Properties predicted by machine learning for materials that may not exist

hexagonal KMn3Te4 in P-6m2, hexagonal, (11-20)-oriented surface by ML-r2SCAN+rVV10 => surface energy 0.44 J/m²
orthorhombic MgAl4Sn3RuS11 in Imma, orthorhombic by ML-DFT (r2SCAN) => electronic permittivity by r2SCAN 8.7
β-Al0.25In0.25Ga1.5O3/β-ScY0.25Lu0.75O3 on β-Al0.75In0.25GaO3(010) by an ML model of a dielectric-dependent hybrid + spin-orbit coupling (remark: this method failed a lab check) => hole barrier from the first layer into the second -0.46 eV
ZnGeN2(010) on a CuInS2(103) substrate by ML-r2SCAN+rVV10 with HSE06 band edges => valence offset (film less substrate) -1.20 eV
trigonal AgCeHfS4 in P-31m, trigonal by ML-hybrid DFT (HSE06) => electronic permittivity 6.29
Ni5Te4S4 in P21, (10-1) surface by an ML model of the study of adsorption in HSE06+D4 (starting from r2SCAN's structures) => adsorption energy of S by HSE06+D4 0.32 eV
Zn2(SbO3)F in Pnma, F vacancy by ML-DD-RSH-CAM (remark: further charges may be stable) => transition level above valence band (+1/0) 4.09 eV
Co/β-Ga2O3(001) by ML-r2SCAN with HSE06 band edges (remark: this method failed a lab check) => electron barrier 0.94 eV
tetragonal Hf4NbZn3 in P4/mmm, tetragonal, (001)-oriented surface by ML-DFT (r2SCAN) => work function 4.06 eV
MgPt3Zn2 in Cmmm by ML-DFT (r2SCAN) => estimated band gap 0.00 eV
single-layer arsenene contacted by TiSe2 by ML-r2SCAN+rVV10 with HSE06 band edges (remark: this method failed a lab check) => electron barrier 1.67 eV
orthorhombic YCo4Ir in Cmmm, orthorhombic, Y/Ir site exchange, charge: 0 by ML-DFT (r2SCAN) => energy to exchange two nearby atoms 2.94 eV
tetragonal Cu2Se in P4_32_12, tetragonal, iodine substituting for selenium by ML-r2SCAN with HSE06 band edges (remark: further charges may be stable) => transition level above valence band (0/-1) 1.44 eV
orthorhombic CaFeIn in Cmmm, orthorhombic, neutral vacancy on the calcium sublattice, Ca-rich limit by ML-DFT (r2SCAN) => formation energy 2.00 eV
OsAs12O20 in I23 by ML-DFT (r2SCAN) => formation energy -1.05 eV per atom
PbSnO3/NaSbO3 heterojunction, strained to LaScO3 (001) by an ML model of a dielectric-dependent hybrid + spin-orbit coupling (remark: this method failed a lab check) => hole barrier from the first layer into the second 0.98 eV